Rough figures, taken from calculations and perturbed at random

Sulfur hopping via vacancies in HfO2 [P21/c] (monoclinic, on O's site, paired with a vacancy of O, charge 0) was studied in approximate HSE06, where its hopping barrier for long-range diffusion (within the (1 0 0) plane) equals 2.78 eV.
Al in place of one Ga atom next to an Al atom occupying a Ga site in wurtzite GaN [P63mc] was studied in approximate HSE06, where its binding energy evaluated at mid-gap equals -0.4 eV.
Within approximate HSE06, the Ti_Si substitutional defect directly beside the C_i defect in 4H-SiC is found to have a binding energy (positive if they attract) (between neutral defects) of 1.62 eV.
Interstitial Zr diffusion in Al2O3 [R-3c] (corundum, charge +4) was studied in approximate r2SCAN (remark: 2 of the search's elastic bands or relaxations gave no result, which could hide a lower path), where its kinetic barrier to long-range diffusion (in all three dimensions) equals 4.3 eV.
Within approximate HSE06, a complex of the N_O substitutional defect and substitutional Al on the Ga site at nearest-neighbour separation in β-Ga2O3 (remark: Al_Ga–N_O(+5) may not be converged; Al_Ga–N_O(+4) has rearranged away from the named sites; the host may rearrange around Al_Ga–N_O(+4); the host may rearrange around Al_Ga–N_O(+5)) is found to have a +5/+4 level, VBM-referenced of 0.17 eV.
P on the Si sublattice with the Hf-on-Si substitution as its nearest neighbour in α-quartz SiO2 was studied in approximate HSE06, where its pair binding energy (Hf_Si(0) + P_Si(+1) → Hf_Si–P_Si(+1)) equals 0.33 eV.
An Au_Si substitution next to a S atom occupying a Si site in diamond cubic Si [Fd-3m] was studied in approximate HSE06, where its defect-pair binding energy for Au_Si(-1) + S_Si(+1) → Au_Si–S_Si(0) equals 2.21 eV.
C substituting for O in the first coordination shell of one Si atom in place of a host Hf atom in HfZrO4 [Pc] (an ordered alloy) was studied in approximate HSE06 (remark: the host may rearrange around C_O–Si_Hf(+6); C_O–Si_Hf(+6) may not be converged), where its CBM-referenced depth of ε(+6/+4) equals 3.48 eV.